Crystal & Space group & Case & Functional & Remark & Result \\
\hline
Co$_{2}$FeSn & #225 & (211) surface plane & ML-DFT (r2SCAN) & - & surface energy γ 1.88 J/m^2 \\
trigonal La$_{2}$O$_{3}$(0001) on ferroelectric orthorhombic ZrO$_{2}$(110), lattice match 2 & - & - & ML-r²SCAN+rVV10 & this method failed a lab check & interface separation energy 2.03 J/m^2 \\
Ca$_{2}$Ru$_{2}$Ge & #127 & - & ML-DFT (r2SCAN) & - & modulus of elasticity in shear 36.9 GPa \\
Li$_{8}$Bi$_{2}$Se & #71 & - & ML-r²SCAN+rVV10 & - & electron band mass 0.32 m_0 \\
CaYSiO$_{4}$·H$_{2}$O & #9 & - & ML-DFT (r2SCAN) & - & high-frequency dielectric constant 3.10 \\
Zn$_{2}$SnTe$_{3}$ & #44 & Zn and Sn on each other's sites, charge: 0 & ML-r²SCAN+rVV10 & - & E$_{f}$ (close antisite pair) 0.29 eV \\
Ti3Mo3Ir2Cl6O12F8 & Pc & - & ML-r²SCAN+rVV10 & - & bulk elastic modulus 34.6 GPa \\
SrGd$_{2}$O$_{4}$ & #62 & strontium diffusion via vacancies, ion charge: 2, path: the easiest & ML-HSE06 on a learned potential's paths & - & E$_{mig}$ 0.85 eV \\
film of Ir$_{3}$Sb on a-HfO$_{2}$ & - & - & ML-DFT (r2SCAN) & a learned potential made the glass & rigid work of separation 0.63 J/m^2 \\
IrAuZn$_{11}$ & #12 & - & ML-DFT (r2SCAN) & - & predicted bandgap 0.00 eV \\
Y$_{2}$Mg$_{3}$ & #65 & - & ML-DFT (r2SCAN) & - & modulus of elasticity in shear 22.9 GPa \\
ScSbO$_{4}$ & #65 & (010) surface plane & ML-DFT (r2SCAN) & - & ionisation energy 7.83 eV \\
BaCo(PO4)F & P212121 & - & ML-hybrid DFT (HSE06) & - & predicted bandgap 4.91 eV \\
largely disordered SrTi on amorphous Al2O3 & - & - & ML-DFT (r2SCAN) & a learned potential made the glass; this method failed a lab check & EWF 3.16 eV \\
K$_{2}$Li$_{4}$SbPS$_{8}$ & #25 & - & ML-hybrid DFT (HSE06) & - & predicted bandgap 2.98 eV \\
3C-SiC(001) contacted by Ru & - & - & ML-DFT (r2SCAN) & - & interfacial energy per unit area (γ$_{int}$) 1.93 J/m^2 \\
Al$_{2}$CrS$_{4}$ & #15 & - & ML-r²SCAN+U and HSE06 & - & static dielectric constant κ 9.3 \\
Hf5Ge3 on AlGaN2(0001) & - & - & ML-r²SCAN with HSE06 band edges & this method failed a lab check & Schottky barrier to the conduction band 0.85 eV \\
MoWSOF$_{4}$ & #4 & - & ML-r²SCAN and r²SCAN+rVV10 & - & high-frequency dielectric constant 4.82 \\
film of crystalline NiW on a-HfO$_{2}$ & - & - & ML-DFT (r2SCAN) & a learned potential made the glass & rigid work of separation 2.94 J/m^2 \\
Cu$_{2}$ZnPbO$_{4}$ & #12 & - & ML-hybrid DFT (HSE06) & - & E$_{form}$ -0.88 eV per atom \\
film of largely disordered AuRu on a-Al$_{2}$O$_{3}$, with 7 O/nm² at the interface & - & - & ML-DFT (r2SCAN) & a learned potential made the glass & rigid work of separation 1.88 J/m^2 \\
SrZnSi & #194 & (11$\bar{2}$4) surface plane & ML-DFT (r2SCAN) & - & vacuum work function 3.34 eV \\
ordered Ta$_{0.5}$Nb$_{0.5}$Ge$_{2}$ & #12 & - & ML-DFT (r2SCAN) & - & modulus of elasticity in shear 115 GPa \\
Fe$_{5}$Si & #65 & iron diffusion via vacancies, path: the easiest & ML-r²SCAN on a learned potential's paths & - & E$_{mig}$ 0.55 eV \\
Sr$_{2}$AgAu$_{2}$ & #71 & (100) surface plane & ML-DFT (r2SCAN) & - & vacuum work function 2.92 eV \\
1L-arsenene supported on Cu(100) & - & - & ML-r²SCAN+rVV10 with HSE06 band edges & this method failed a lab check & Schottky barrier to the conduction band 0.70 eV \\
Ca8Ti4FeAs7 & Ibam & - & ML-DFT (r2SCAN) & - & predicted bandgap 0.00 eV \\
CaMg$_{4}$Zn$_{22}$Ga$_{14}$Cu$_{7}$ & #109 & - & ML-DFT (r2SCAN) & - & predicted bandgap 0.00 eV \\
Os (osmium) & #194 & dilute Pt solute & ML-DFT (r2SCAN) & - & solution enthalpy referenced to the pure solute element 0.61 eV \\
Al$_{16.6}$Y$_{14.1}$Hf$_{11.9}$O$_{32.1}$N$_{25.2}$ glass & - & - & ML-r²SCAN with HSE06's shift & a learned potential made the glass; this method failed a lab check & predicted optical band gap E$_{g}$ from the Tauc plot 3.72 eV \\
Pb3B10GeO20 & C2/m & - & ML-DFT (r2SCAN) & - & hole mass 3.24 m_0 \\